These calculated values have been blurred a little, so none is exact

approximate DFT-HSE06 gives F on the O site adjacent to Ga on the Al site in alpha-Al2O3 a binding energy of the complex for (F_{O}–Ga_{Al})⁺¹ from F_{O}⁺¹ + Ga_{Al}⁰ (isolated defects minus complex) of 0.2 eV. approximate DFT-HSE06 predicts that In on the Hf site adjacent to Ti on the Hf site in monoclinic HfO2 (P2_1/c, No. 14) has a binding energy of the complex for (In_{Hf}–Ti_{Hf})⁻¹ from In_{Hf}⁻¹ + Ti_{Hf}⁰ (isolated defects minus complex) of -0.11 eV. approximate DFT-HSE06 predicts that In on Ga's site next to Li on Ga's site in β-Ga2O3 (C2/m) (remark: the host may rearrange around In_Ga–Li_Ga(+2); the host may rearrange around In_Ga–Li_Ga(+1)) has a charge-state transition level (+2/+1) referenced to the VBM of 0.65 eV. approximate DFT-HSE06 gives C on the O site adjacent to S on the O site in quartz (O2Si) (P3_221, No. 154) (remark: C_O–S_O(+3) may not be converged; the host may rearrange around C_O–S_O(+2)) a charge-state transition level (+3/+2) under the CBM of 7.08 eV. approximate DFT-HSE06 predicts that As on the N site adjacent to Ca on the Ga site in wurtzite GaN (remark: As_N–Ca_Ga can rearrange into a lower defect) has a binding energy of the complex for (As_{N}–Ca_{Ga})⁺¹ from As_{N}⁺¹ + Ca_{Ga}⁰ (isolated defects minus complex) of 0.27 eV.